Predictions of a model fitted to DFT (not simulated directly).

Crystal & Symmetry & Theory & α$_h$ \\
\hline
ZnCa$_8$Sb$_2$S$_2$N$_8$ & #63 & ML-r²SCAN+rVV10 and r²SCAN & 2.25 \\
Ca6La4C9Se2 & I-43d & ML-r2SCAN meta-GGA & 1.60 \\
Na$_2$CsBO$_3$ & #59 & ML-r2SCAN meta-GGA & 8.8 \\
RbBa$_2$N$_{15}$ & #13 & ML-r2SCAN meta-GGA & 11.3 \\
AsN & P63mc & ML-r2SCAN meta-GGA & 0.315 \\
SrBiO$_5$As & #2 & ML-r2SCAN meta-GGA & 4.6 \\
zinc pyrophosphate & #15 & ML-r2SCAN meta-GGA & 5.7 \\
SnGa$_2$ZnO$_6$ & #146 & ML-r2SCAN meta-GGA & 4.8 \\
Sr(NF6)F & P-1 & ML-r2SCAN meta-GGA & 18.1 \\
Ag$_4$GaAlSc$_2$S$_8$ & #14 & ML-r2SCAN meta-GGA & 1.64 \\
Mg2HfSe4 & Cmmm & ML-r²SCAN+rVV10 and r²SCAN & 1.67 \\
Zn$_2$InN$_3$ & #36 & ML-r2SCAN meta-GGA & 0.84 \\
BeCdSe$_2$ & #156 & ML-r²SCAN+rVV10 and r²SCAN & 0.96 \\
Nb$_2$Ta$_4$Se$_5$S$_{10}$ & #1 & ML-r2SCAN meta-GGA & 0.62 \\
MgBi2F8 & P21/c & ML-r2SCAN meta-GGA & 8.7 \\
AgCrY$_2$Se$_5$ & #148 & ML-r2SCAN meta-GGA & 1.05 \\
Sc$_2$ZnSe$_4$ & #227 & ML-r2SCAN meta-GGA & 1.02 \\
ScY$_{13}$La$_2$O$_{24}$ & #81 & ML-r2SCAN meta-GGA & 5.4 \\
MoScBaRbO$_6$ & #216 & ML-r2SCAN meta-GGA & 3.7 \\
CuGeFeO$_4$ & #74 & ML-r2SCAN meta-GGA & 2.28 \\
SnAg$_2$BaSe$_3$Te & #1 & ML-r²SCAN+rVV10 and r²SCAN & 1.12 \\
potassium trichlorocuprate(I) & #1 & ML-r²SCAN+rVV10 and r²SCAN & 13.7 \\
Cs2Ca2(CO3)3 & I213 & ML-r2SCAN meta-GGA & 15.8 \\